RbAl(CO3)2 [C2/c]; ML-hybrid DFT (HSE06); predicted band-gap energy: 6.58 eV
Mn2PdN(01-15) slab [R-3m, No. 166]; ML-DFT (r2SCAN); work function Φ: 4.07 eV
Ca2Mg4Ni4Ge8TeAs7 [F-43m, No. 216]; ML-DFT (r2SCAN); bulk modulus K: 74 GPa
La6Y4Nb2Ni9Ir [P1, No. 1]; ML-DFT (r2SCAN); bulk modulus K: 72 GPa